At the ML-r2SCAN level, Ba₅As₃ (P6₃/mcm) shows a predicted bandgap energy of 0.00 eV.

According to ML-r2SCAN, Co₅Nb₂ (P6/mmm) has a modulus of rigidity (G) of 80 GPa.

According to ML-r2SCAN+rVV10, a trigonal Si₃N₄(101̄0)/Cu₆Sn₅(110) stack (remark: this method failed a lab check) has an interfacial work of separation of 1.97 J/m².

According to ML-r2SCAN+rVV10 with HSE06 band edges, Im-3m Fe(111) on I41/amd BaCu2O2(100) (remark: this method failed a lab check) has a Schottky barrier Φn of 0.72 eV.

According to ML-r2SCAN, non-crystalline Al₀.₃₅Mg₀.₂₆Ta₀.₂₁Si₀.₁₈O₁.₆₇ (remark: a learned potential made the glass) has a ΔE_form of -3.01 eV atom⁻¹.

According to ML-r2SCAN+rVV10, RaSnOTe (Pnma) has an effective mass (holes) of 0.67 mₑ.

At the ML-r2SCAN with HSE06 band edges level, Ge(111) contacted by ScPd (remark: this method failed a lab check) shows a Schottky barrier Φn of 0.33 eV.

At the ML-r2SCAN+rVV10 level, non-crystalline Si₀.₈₁Sr₀.₁₃P₀.₀₆O₁.₉ (remark: a learned potential made the glass) shows a material density of 2.57 g cm⁻³.

According to ML-r2SCAN, SrGaAlS4 (P4/nbm) has an electron band mass of 0.40 mₑ.

At the ML-r2SCAN+rVV10 level, C₁₃H₁₀I₂N₂O (C2/c) shows an E_f of -0.01 eV atom⁻¹.

According to ML-r2SCAN with HSE06's shift, non-crystalline Te₀.₆₆La₀.₂₈B₀.₀₆O₁.₈₃ (remark: a learned potential made the glass; this method failed a lab check) has a predicted Tauc gap of 3.78 eV.

At the ML-r2SCAN+rVV10 level, non-crystalline In₀.₀₃Sb₀.₃₆Se₀.₆₁ (remark: a learned potential made the glass) shows a material density of 5.23 g cm⁻³.

According to ML-r2SCAN, Sr₃SiO₅ (tristrontium silicate) (I4/mcm) has a predicted bandgap energy of 4.53 eV.

At the ML-r2SCAN level, Sc₅GaSn₃ (P6₃/mcm) shows a bare plasma frequency ωpl of 2.41 eV.

At the ML-r2SCAN level, Ba2SF2 (P-3m1) shows an electronic dielectric constant of 3.30.

At the ML-r2SCAN+rVV10 with HSE06 band edges level, monolayer ZrS3 on Pt3Sn(111) (remark: this method failed a lab check) shows a Schottky barrier Φn of 0.22 eV.

At the ML-r2SCAN level, Rb₂Ba₂CSeO₆F₂ (P1̄) shows an electron band mass of 2.19 mₑ.

According to ML-r2SCAN, In₂CuGa₂ (Cmm2) has a modulus of rigidity (G) of 19.0 GPa.

At the ML-r2SCAN level, Sr2PtSi2 (C2/m) shows a bare plasma frequency ωpl of 3.00 eV.

At the ML-r2SCAN+rVV10 with HSE06 band edges level, a NdS(100)/KH(100) Schottky contact (remark: this method failed a lab check; 4f levels left out) shows a Schottky barrier Φn of 0.50 eV.

At the ML-r2SCAN level, Cs₂CdI₄ (cesium tetraiodocadmate) (Pnma) shows a bulk modulus B0 of 9.0 GPa.

At the ML-r2SCAN+rVV10 with HSE06 band edges level, monolayer BiOI on NbN(100) (remark: this method failed a lab check) shows a Schottky barrier Φn of -0.77 eV.

According to ML-r2SCAN, the (001) surface plane of FeCo₂Ni₉ (P4/mmm) has a work function of 4.56 eV.

According to ML-r2SCAN, ordered Ta₀.₅Nb₀.₅In₀.₅Ga₀.₅F₆ (Cc) has an electron band mass of 19.7 mₑ.

According to ML-r2SCAN, LiZrSbS₄ (Imma) (remark: without LO-TO splitting) has a highest Γ-point phonon frequency of 355 1/cm.

At the ML-r2SCAN+rVV10 level, non-crystalline Ta₀.₃₃Al₀.₃₂Ti₀.₂₇Si₀.₀₈O₂ (remark: a learned potential made the glass) shows a per-atom formation energy of -3.14 eV atom⁻¹.

At the ML-r2SCAN level, Nb in Au at 550 K shows a grain boundary segregation free energy of -0.20 eV.

At the ML-HSE06 level, B₁₀H₆N₂S₂ (C2/c) shows a predicted bandgap energy of 4.10 eV.

At the ML-r2SCAN level, YGaCu (C2/m) shows a modulus of rigidity (G) of 50 GPa.

According to ML-r2SCAN, Ca₆Yb₂Al (Immm) has an E_f of -0.04 eV atom⁻¹.

At the ML-r2SCAN level, La2Al22CuPd (Cm) shows a bare plasma frequency ωpl of 4.27 eV.

According to ML-r2SCAN+rVV10, a bilayer of AgI₂O₄F₇ (remark: this method failed a lab check) has a work of adhesion of 0.385 J/m².